Estimates, from a fitted model

Columns: ML-estimated band-gap energy [electron volts]; ML-estimated polycrystalline bulk modulus [GPa]; ML-estimated Debye temperature [K]
CrSCl: 1.62, 20, 296
PbBr1.4F0.6: 3.65, 32, 133
ErBW2O9: 3.83, 110, 355
MgNaN: 2.19, 75, 591
Co3FeCr3P3O21: 1.68, 64, 420
AgAlRb2S4: 2.70, 22, 196
CdAl1.96N0.04O4 (Fd-3m): 4.68, 190, 551
RbLiSe: 3.19, 24, 225
SbTeOs0.99Fe0.01: 0.34, 120, 310
La6K2P5H3O24: 6.97, 90, 428
cubic Zn0.89Mo0.11S (F-43m): 2.89, 74, 319
Nb2K3AsS11: 2.06, 20, 223
SbSeCl: 1.96, 26, 165
monoclinic Ba0.6Mn0.4S2C2N2 (C2/m): 3.75, 19, 214
AlGaSe3: 2.65, 42, 249
KFe2SbS6 (R-3m): 1.28, 24, 226
Al0.96In0.04AgS2: 3.20, 70, 271
tetragonal Ag2ZnSn0.86Ge0.14S4 (I-4): 2.02, 55, 233
Tl3InSe3: 1.13, 20, 124
Rb0.16Tl0.84PbI3: 2.19, 14, 100.0
ordered Mg0.5Zn0.5SiSb2: 1.22, 55, 261
Au2YSr6S6F9: 2.19, 59, 275
Pd3NiCaO8: 1.41, 90, 374
Na3SBr: 3.46, 25, 288